Compound	Space group	Method	Reflectance (450 nm) [%]
F5V4	I4/mmm, no. 139	ML-DFT-r2SCAN	27.1
La2Ru3P3	Immm, no. 71	ML-DFT-r2SCAN	45.1
Ho6FeP2	P-62m, no. 189	ML-r²SCAN+rVV10	40.3
Sc5SnS4	I4/m, no. 87	ML-DFT-r2SCAN	37.0
NiGaBa2	Pmmn, no. 59	ML-DFT-r2SCAN	44.9
Sr2YAl4Sb3	P-4m2, no. 115	ML-DFT-r2SCAN	47.7
Ba2PdAg2	P4/mbm, no. 127	ML-DFT-r2SCAN	41.8
YMg4MnZn4	I4/m	ML-DFT-r2SCAN	65.4